an ML model of the study of a defect (r²SCAN, against HSE06's band edges) gives F_i in Al2LuO6Y in Pmn2_1 (remark: further charges may be stable) a defect formation energy at mid-gap under the most favorable growth conditions of 3.68 eV.

ML-r2SCAN predicts that the (010) facet of CNRbSe in Pnma has a VBM depth below vacuum of 5.48 eV.

ML-HSE06 + SOC gives In0.5625Ga0.4375As/In0.375Al0.625As0.5625Sb0.4375 on ZnTe(001) (remark: this method failed a lab check) a CBO (In0.375Al0.625As0.5625Sb0.4375 − In0.5625Ga0.4375As) of 0.92 eV.

ML-HSE06 predicts that interstitial Na in Na4WO5 in P-1 (remark: further charges may be stable) has a transition level ε(0/+1) measured from the VBM of 4.23 eV.

ML-r²SCAN+rVV10 predicts that C6H8N2NiO4S in Cmcm has a mh of 4.1 m0.

ML-GW (G0W0@r²SCAN) predicts that AsFrH2O4 in Fdd2 has an estimated electronic band gap of 7.41 eV.

ML-r²SCAN+rVV10 gives Cs6F2Li3 in P4/mbm a ΔHf of -1.01 eV/atom.

ML-r2SCAN predicts that MgPo (magnesium polonide) in P4_2/mmc has an ε∞ (r2SCAN) of 6.30.

ML-r2SCAN predicts that Mg2S4SiZn in Pc has a total (electronic + ionic) dielectric constant of 7.6.

ML-r²SCAN with HSE06 band edges gives Nb_Mo in MoO12Y6 in R-3 (at the allowed chemical potentials that minimize its formation energy) (remark: further charges may be stable) a formation energy ΔEf with the Fermi level at the center of the bandgap of 0.70 eV.

ML-r2SCAN gives the (010) facet of SmPO4 (samarium phosphate) in P2/c (remark: 4f levels left out) a VBM depth below vacuum of 7.51 eV.

ML-r²SCAN+rVV10 predicts that C3H2LiN3O3 in P2_1/c has a shear modulus of 12.0 GPa.